# Neural-network predictions for known or invented materials (not first-principles results)

crystal; symmetry; method; effective mass of electrons [m0]
Pb₂HgO₂(SO₄); P1̄; ML-r²SCAN+rVV10; 0.84
CsCa6Br13Cl4; P-3; ML-r²SCAN+rVV10; 6.2
Ba₂AlNpO₆; Fm3̄m; ML-r²SCAN; 14.4
C8H10BaN2O7; C2/c; ML-r²SCAN+rVV10; 6.4
C₁₂H₁₂CuNO₃S; P2₁; ML-r²SCAN+rVV10; 5.6
Ni₂MgF₆; Pnnm; ML-r²SCAN; 19.6
MnMo₃F₁₄; P312; ML-r²SCAN+U; 14.1
K₄PaTa₃O₁₂; Im3̄m; ML-r²SCAN; 0.97
La2GdGa2O8; Cm; ML-HSE06; 3.9
yttrium orthoniobate (YNbO₄); P4/nbm; ML-HSE06 with spin-orbit coupling where it matters, over all directions; 1.19
Sm₂WSeCl₂O₆; Pnma; ML-r²SCAN; 4.3
KZnGaC2F14; P1; ML-r²SCAN; 0.85
C₃₀H₃₀N₂O₁₆Y₂; P1̄; ML-r²SCAN+rVV10; 10.6
caesium hexafluoroantimonate (CsSbF₆); Ia3̄; ML-r²SCAN; 0.87
Ba₂TiCe₂O₈; P1̄; ML-r²SCAN; 48
La₆CoCl₁₀; P1̄; ML-r²SCAN+rVV10; 11.2